A fitted model's guesses for materials that may not exist.

We ran ML-HSE06 on amorphous As41Al25Sc24Ti10 oxide (remark: a learned potential made the glass) and found that its predicted gap with tail states is 4.7 eV. We ran ML-HSE06 on silicon-antimony-sulfur glass (21 at.% Si, 22 at.% Sb and 57 at.% S) (remark: a learned potential made the glass) and found that its predicted gap without tail states is 2.6 eV. We ran ML-HSE06 on Si25.2Mg4.4Ta4.4O65.9 glass (remark: a learned potential made the glass) and found that its predicted gap with tail states is 5.1 eV. We ran ML-r2SCAN+D3 on SiTeS glass (atomic ratio Si:Te:S = 14:38:48) (remark: a learned potential made the glass) and found that its predicted gap without tail states is 1.4 eV.